Please note that all values here are machine-learned estimates of the indicated method's results, not actual calculations or measurements. Some random noise has been added.

The bulk-to-interface segregation energy for substitutional Sn on the Si site at the junction of amorphous ScTaO4 and SiGe(001) (remark: an idealized interface; a learned potential made the glass), according to surrogate r2SCAN, is -0.4 eV.
Checked the surrogate r2SCAN interface segregation energy (lowest-energy interface site minus semiconductor bulk site) for one N atom in place of a host Si atom at the junction of Sc3Si5 and Si(001) (remark: an idealized interface) and got about -3.2 eV.
For Mo at an interstitial site placed at the WP2-on-Si(111) interface (remark: an idealized interface), the surrogate r2SCAN dopant segregation energy (best interface site relative to the semiconductor interior, negative if the interface is preferred) is about -2.8 eV.
Estimated best-site segregation energy (interface minus semiconductor interior) for interstitial Na placed at the EuSi2-on-Ge(110) interface (remark: an idealized interface) (surrogate r2SCAN): -1.5 eV.
For the best-site segregation energy for an interstitial N atom located at the Ge(001)/Au boundary (remark: an idealized interface), the surrogate r2SCAN value is about -0.84 eV.
The surrogate r2SCAN data give the best-site segregation energy for S at an interstitial site where VGe2 meets Si(111) (remark: an idealized interface) as -2.46 eV.
Note on the Ag interstitial at the interface that Si(110) forms with ZrSi2 (remark: an idealized interface): segregation energy (final minus initial energy as the dopant leaves the semiconductor interior for the best interface site) with surrogate r2SCAN is about -2.2 eV.
With surrogate r2SCAN, the segregation energy for an interstitial Au atom at the junction of Lu and SiGe(110) (remark: an idealized interface) is -3.2 eV.
We report the surrogate r2SCAN segregation energy (minimum dopant energy over interface sites minus its energy within the semiconductor) for the Mg/Si(110) interface with interstitial Al (remark: an idealized interface) as about -1.99 eV.
This section concerns Si substituting for Ge at the interface of Ge(001) with an overlayer of amorphous SiO2 (remark: an idealized interface; a learned potential made the glass), whose best-site segregation energy (interface minus semiconductor interior) in surrogate r2SCAN is -2.0 eV.
This section concerns ScRu (relaxed from COD 1523180) on Ge(001) with one Ga atom in place of a host Ge atom at the interface (remark: an idealized interface), whose bulk-to-interface transfer energy (dopant energy at the best interface site minus that in the semiconductor) in surrogate r2SCAN is -0.4 eV.
[surrogate r2SCAN] The bulk-to-interface segregation energy for the ScRh3/Si(001) interface with a single Cr interstitial (remark: an idealized interface) is -1.09 eV.
For the Au_i defect at the interface of Gd3Si5 on Ge(110) (remark: an idealized interface), the surrogate r2SCAN interface segregation energy (referenced to the dopant inside the semiconductor, negative if the best interface site attracts it) is -3.4 eV.
The segregation energy (final minus initial energy as the dopant leaves the semiconductor interior for the best interface site) that surrogate r2SCAN assigns to a substitutional Be atom where LaSi2 meets SiGe(110) (remark: an idealized interface) is about -0.9 eV.
Density functional theory with surrogate r2SCAN puts the dopant segregation energy for the Y3Ge5/Si(111) interface with Bi on the Si sublattice (remark: an idealized interface) at about -1.0 eV.
For Sb on a host lattice site at the Si(111) face beneath a layer of Ni3Sn4 (relaxed from COD 2106093) (remark: an idealized interface), we find the surrogate r2SCAN segregation energy (minimum dopant energy over interface sites minus its energy within the semiconductor) to be -0.8 eV.
Estimated segregation energy (final minus initial energy as the dopant leaves the semiconductor interior for the best interface site) for substitutional Sn at an interface site in the amorphous Hf2La2O7/Si(001) stack (remark: an idealized interface; a learned potential made the glass) (surrogate r2SCAN): -0.1 eV.
This section concerns an interface between Au2Ga and Si(001) containing one Zr atom in an interstitial position (remark: an idealized interface), whose segregation energy (dopant energy at the best interface site minus that inside the semiconductor) in surrogate r2SCAN is -2.88 eV.
